Estimated by a model fitted to DFT

At the ML-predicted HSE06 level, Re on Hf's site next to interstitial Co in monoclinic HfO2 (remark: shallow levels aren't counted) shows a 0/-1 charge-state transition energy above the VBM of 4.62 eV. According to estimated HSE06, a Ga_Al substitution next to a H atom at an interstitial site in wurtzite AlN has a binding energy for all-neutral constituents of -0.02 eV. According to ML-estimated HSE06, the Al-on-Zr substitution with the B-on-Zr substitution as its nearest neighbour in monoclinic ZrO2 in P21/c has a binding energy associated with Al_Zr(-1) + B_Zr(-1) → Al_Zr–B_Zr(-2) of 0.33 eV. At the estimated r2SCAN level, diffusing W interstitials, q = +2 in TiO2 in P42/mnm (rutile) shows an energy barrier for diffusion (excluding formation) of 1.86 eV. At the ML-r2SCAN level, Cr in interstitial configuration with charge 0 in Ge (diamond-cubic) shows a migration barrier of 0.54 eV. According to surrogate HSE06, the Sn-on-Si substitution and F at a site normally held by O on neighbouring sites in HfSiO4 in I41/amd has a pair binding energy for a Fermi level at the valence band's top of 0.18 eV. According to ML-predicted HSE06, the 1NN complex of the Cu_i defect with the Si-on-Al substitution in corundum (Al2O3) (remark: shallow levels aren't counted) has a position of the +3/+2 level above the VBM of 2.28 eV. According to ML-HSE06, Be substituting for Si adjacent to Cr substituting for Si in 4H-SiC (remark: shallow levels aren't counted) has a position of the -1/-2 level above the VBM of 1.48 eV.